Neural-network predictions for known or invented materials:

When trigonal Ta<sub>2</sub>Sr<sub>4</sub>O<sub>9</sub> (P-3c1) is calculated with ML-DFT-r2SCAN, the static k value is 13.5.